Neural-network predictions for known or invented materials:

We ran ML-r2SCAN shifted to the HSE06 gap on B4H16LiSc in Ccc2, orthorhombic and found that its refractive index at 589 nm is 1.63. When the lead yttrium sulfide PbY2S4 in Cmcm, orthorhombic is calculated with ML-r2SCAN shifted to the HSE06 gap, the refractive index at 589 nm is 2.78.